Approximate values: calculated results with some random noise added.

Approximate r2SCAN peak energy of the highest guest-atom jump for diffusion of the Sc_Ga-V_Ga complex in zinc blende gallium(III) phosphide (F-43m, q = -3): about 0.28 eV.
Applied to diffusion of the Cl_O-V_O complex in α-quartz germania (P3121, q = +3) (remark: The guest and the vacancy have formal charges of one sign, so they may repel, and be kept together only by the definition), approximate r2SCAN gives the peak energy of the highest guest-atom jump as about 1.2 eV.
Estimated peak energy of the highest guest-atom jump for diffusion of the Cu_Zn-V_Zn complex in zinc blende ZnTe (F-43m, q = -2, unpaired electrons: 1) (remark: At the lowest form or the saddle a carrier is only weakly bound, and spreads over much of the supercell) (approximate r2SCAN): about 1.18 eV.
The approximate HSE06 number for the peak energy of the highest guest-atom jump of Sc migration by the vacancy mechanism in Y2O3 (Ia-3, bixbyite, on Y's site, paired with a vacancy of Y, charge -3) is about 2.11 eV.
The table lists the approximate HSE06 peak energy of the highest guest-atom jump for diffusion of the F_O-V_O complex in tetragonal STO (I4/mcm, q = +3) (remark: The guest and the vacancy have formal charges of one sign, so they may repel, and be kept together only by the definition) as 0.3 eV.
In the approximate r2SCAN description of Si migration by the vacancy mechanism in Al2O3 (R-3c, corundum, on Al's site, paired with a vacancy of Al, charge -2), the peak energy of the highest guest-atom jump is 2.22 eV.
For diffusion of the Sn_Zn-V_Zn complex in zinc blende ZnSe (F-43m, q = 0), the peak energy of the highest guest-atom jump expected from approximate r2SCAN is about 1.1 eV.
The predicted peak energy of the highest guest-atom jump for S migration by the vacancy mechanism in SiC (P63mc, 4H, on Si's site, paired with a vacancy of Si, charge +1, unpaired electrons: 1), using approximate HSE06, is about 2.4 eV.
